Rough figures, taken from calculations and perturbed at random

crystal & symmetry & system & method & remark & result \\
\hline
m-HfO2 & - & yttrium–tungsten complex (Y_Hf–W_Hf) & approximate HSE06 & - & transition level ε(0/+1) measured from the VBM 3.47 eV \\
HfSiO4 & I41/amd & Al on Si's site next to Si on Hf's site & approximate HSE06 & Al_Si–Si_Hf can rearrange into a lower defect; the host may rearrange around Al_Si–Si_Hf(+2); the host may rearrange around Si_Hf(+2) & Eb (Al_Si^{0} + Si_Hf^{+2} → (Al_Si–Si_Hf)^{+2}, isolated defects minus complex) 0.62 eV \\
beta-Si3N4 & P63/m & hydrogen–germanium complex (H_i–Ge_Si) & approximate HSE06 & - & Eb (p-type limit, EF = Ev, isolated defects minus complex) 0.21 eV \\
GaN & - & gallium–indium complex (Ga_i–In_Ga) & approximate HSE06 & - & Eb (neutral defects, isolated defects minus complex) -0.18 eV \\
GaAs & - & tin–gallium complex (Sn_Ga–Ga_As) & approximate HSE06 & Ga_As–Sn_Ga(-1) can rearrange into a lower defect & Eb (Ga_As^{-2} + Sn_Ga^{+1} → (Ga_As–Sn_Ga)^{-1}, isolated defects minus complex) 1.19 eV \\
4H-SiC & P63mc & As on Si's site next to Be on Si's site & approximate HSE06 & - & Eb (As_Si^{+1} + Be_Si^{-2} → (As_Si–Be_Si)^{-1}, isolated defects minus complex) 0.84 eV \\
β-Ga2O3 & - & nitrogen–aluminum complex (N_O–Al_Ga) & approximate HSE06 & Al_Ga–N_O(+5) may not be converged; the host may rearrange around Al_Ga–N_O(+5) & Eb (Al_Ga^{0} + N_O^{+4} + h⁺ → (Al_Ga–N_O)^{+5}, isolated defects minus complex) 0.17 eV \\
wurtzite AlN & P63mc & vacancy of N next to interstitial H & approximate HSE06 & - & Eb (neutral defects, isolated defects minus complex) 3.17 eV \\
ZnO & - & migration of the germanium interstitial, +2 charge state & approximate r2SCAN & In r2SCAN a form with the displaced host atom further from the guest, or the host further rearranged, lies up to 0.3 eV below the lowest compact form & migration barrier within the (0 0 1) plane 0.21 eV \\
diamond cubic Si & Fd-3m & Bi on Si's site next to interstitial Cl & approximate HSE06 & - & Eb (Bi_Si^{0} + Cl_i^{0} → (Bi_Si–Cl_i)^{0}, isolated defects minus complex) 0.34 eV \\
monoclinic ZrO2 & P21/c & Ca on Zr's site next to Ge on Zr's site & approximate HSE06 & the host may rearrange around Ca_Zr–Ge_Zr(0); the host may rearrange around Ca_Zr(0) & Eb (Ca_Zr^{0} + Ge_Zr^{0} → (Ca_Zr–Ge_Zr)^{0}, isolated defects minus complex) 1.04 eV \\
low quartz (SiO2) & - & fluorine–tin complex (F_i–Sn_Si) & approximate HSE06 & Sn_Si–F_i(+1) can rearrange into a lower defect; Sn_Si–F_i can rearrange into a lower defect; the host may rearrange around Sn_Si–F_i(+1); F_i(+1) can rearrange into a lower defect; F_i can rearrange into a lower defect & Eb (p-type limit, EF = Ev, isolated defects minus complex) 0.3 eV \\
InGaZnO4 & P2/m & W on In's site next to a vacancy of In, an ordered alloy & approximate HSE06 & - & Eb (W_In^{+2} + V_In^{-3} → (W_In–V_In)^{-1}, isolated defects minus complex) 2.63 eV \\
α-quartz GeO2 & - & yttrium–silicon complex (Y_Ge–Si_Ge) & approximate HSE06 & Si_Ge–Y_Ge can rearrange into a lower defect; Y_Ge can rearrange into a lower defect & Eb (Si_Ge^{0} + Y_Ge^{0} → (Si_Ge–Y_Ge)^{0}, isolated defects minus complex) 0.05 eV \\
HfZrO4 & Pc & vacancy–strontium complex (V_O–Sr_Hf), chemically ordered alloy & approximate HSE06 & - & Eb (Sr_Hf^{-2} + V_O^{+1} → (Sr_Hf–V_O)^{-1}, isolated defects minus complex) 1.27 eV \\
rock salt ZrN & Fm-3m & migration of the helium interstitial & approximate r2SCAN & - & migration energy (Em) for three-dimensional transport 1.16 eV \\